Surrogate-model predictions

| Compound | Method | Remark | Work of separation [J/m²] |
|---|---|---|---|
| tetragonal Hf$_{3}$Si$_{2}$ (110)/L12 CuAu$_{3}$ (100) | ML-predicted r2SCAN+rVV10 | - | 4.2 |
| orthorhombic IrSi (101)/cubic PbS (100) | ML-predicted r2SCAN+rVV10 | this method failed a lab check: work of separation | 1.3 |